# Estimates from a network trained on simulations (not first-principles results)

glassy Si-La-Ta-O (cation ratio Si:La:Ta = 47:34:19) was studied in ML-r2SCAN meta-GGA (remark: a learned potential made the glass), where its formation energy equals -3.22 eV/atom. glassy Se-Te-Sb-Si (19 at.% Te, 14 at.% Sb and 9 at.% Si, balance Se) was studied in ML-r2SCAN+D3 (remark: a learned potential made the glass), where its formation energy equals -0.13 eV/atom. Within ML-r2SCAN meta-GGA, glassy (Ti0.74Si0.26)O2 (remark: a learned potential made the glass) is found to have a formation energy of -2.88 eV/atom. glassy Ge-Sb-Se (28 at.% Sb and 26 at.% Se, balance Ge) was studied in ML-r2SCAN+D3 (remark: a learned potential made the glass), where its formation energy equals -0.03 eV/atom. Within ML-r2SCAN meta-GGA, amorphous Te55Sr40Y5 oxynitride with 10% N (remark: a learned potential made the glass) is found to have a formation energy of -2.03 eV/atom. Within ML-r2SCAN meta-GGA, glassy Si20.2Y12Al5.2O55N7.5 (remark: a learned potential made the glass) is found to have a formation energy of -2.99 eV/atom. Within ML-r2SCAN meta-GGA, amorphous Ti45Al35Ta20 oxide (remark: a learned potential made the glass) is found to have a formation energy of -2.94 eV/atom. Within ML-r2SCAN meta-GGA, glassy Mg-Al-Ta-O (cation ratio Mg:Al:Ta = 52:31:17) (remark: a learned potential made the glass) is found to have a formation energy of -2.97 eV/atom.